Estimates from a network trained on simulations for possibly hypothetical materials (not simulated directly).

cubic Li10B14O25Br2 (F23); ML-r²SCAN; K_0 119 GPa
ZrAs2O7 (C2/c); ML-r²SCAN; K_0 76 GPa
Ta13O33 (P2/m); ML-r²SCAN; K_0 193 GPa
tetragonal ZrNi4 (P4/mmm); ML-r2SCAN+rVV10; K_0 201 GPa
tetragonal GaRh9W2 (P4/mmm); ML-r²SCAN; K_0 284 GPa
cubic TiMnSr2O6 (Pm-3m); ML-r2SCAN+U; K_0 193 GPa
Cs5Nb12N20 (C2/m); ML-r²SCAN; K_0 78 GPa
rhombohedral Cr2BSn (R-3m); ML-r²SCAN; K_0 103 GPa